Compound & Symmetry & Functional & Maximum plasma frequency [eV] \\
\hline
tetragonal Cu6 Fe7 Si3 & P4/mmm, no. 123 & ML-r²SCAN & 4.54 \\
LaCaCu2In4 & Amm2 & ML-r²SCAN & 3.74 \\